Surrogate-model predictions

HfO2 (P21/c), migration of interstitial ruthenium, monoclinic, charge +1 by ML-HSE06 -> migration barrier 3.18 eV